Machine-learning estimates, not calculations

ML-predicted HSE06 gives Mg on In's site next to Mo on In's site in zinc-blende InP (space group F-43m) a binding energy of the neutral pair of 1.42 eV.
ML-estimated HSE06 gives a complex of Be substituting for In and a N_i interstitial in c-In2O3 an energy gain upon Be_In(-1) + N_i(+1) → Be_In–N_i(0) of 1.64 eV.